Calculated results with some random noise added

zinc-blende GaP, Ga vacancy | approximate HSE06 (remark: v_Ga can rearrange into a lower defect) | distance of the 0/-1 level below the conduction band: 1.63 eV
InGaZnO4 (P2/m), empty In lattice site paired with one Sn atom in place of a host In atom at nearest-neighbour distance, an ordered alloy | approximate HSE06 (remark: Sn_In–v_In(+2) can rearrange into a lower defect; the host may rearrange around Sn_In–v_In(+2); a lower state of Sn_In–v_In(+2) may be missing; the host may rearrange around Sn_In–v_In(+1)) | distance of the +2/+1 level below the conduction band: 1.93 eV
low quartz (SiO2), F at a site normally held by O as a nearest neighbour of the C-on-O substitution | approximate HSE06 (remark: the host may rearrange around C_O–F_O(+3); C_O–F_O(+3) may not be converged; C_O–F_O(+1) has rearranged away from the named sites) | E_C − ε(+3/+1): 6.78 eV
β-Ga2O3, Fe at a site normally held by Ga and one Ge atom in place of a host Ga atom side by side | approximate HSE06 | depth of the +2/+1 level below the CBM: 3.46 eV
monoclinic HfO2, Sr_Hf substitution | approximate HSE06 (remark: the host may rearrange around Sr_Hf(+2); the host may rearrange around Sr_Hf(+1)) | CBM-referenced depth of ε(+2/+1): 4.86 eV
zinc-blende ZnSe (F-43m), vacancy on the zinc site | approximate HSE06 (remark: the host may rearrange around v_Zn(+1)) | +1/0 thermodynamic level below the CBM: 2.56 eV
hexagonal BN, O on N's site next to interstitial H | approximate HSE06 | +1/0 transition level relative to the CBM (downward): 5.98 eV
4H-SiC, Cl_C-F_i complex | approximate HSE06 (remark: at or just beyond a band edge in HSE06) | ε(-1/-2) measured down from the conduction band edge: 0.57 eV
C-type Y2O3, Si-on-Y substitution directly beside the V_Y defect | approximate HSE06 (remark: the host may rearrange around Si_Y–v_Y(+1)) | +1/-2 transition level relative to the CBM (downward): 4.19 eV
theta-Al2O3, N on the O site | approximate HSE06 | transition level below conduction band (0/-1): 4.06 eV
wurtzite GaN (P63mc), As on the N site next to a P atom occupying a N site | approximate HSE06 | +1/0 transition level relative to the CBM (downward): 2.25 eV
rock-salt MgO, vacancy of O next to a vacancy of O | approximate HSE06 | CBM-referenced depth of ε(+1/0): 2.15 eV